Surrogate-model predictions for real and hypothetical materials (not calculations)

Q: What does an ML model of a dielectric-dependent hybrid+SOC give for the β-Al1.25Sc0.25Ga0.5O3/β-(InxGa1−x)2O3 (x = 0.125) interface, coherently strained to (−201)-oriented β-Al0.5Sc1.5O3 (remark: this method failed a lab check)?
A: The electron barrier from the first layer into the second is -1.5 eV.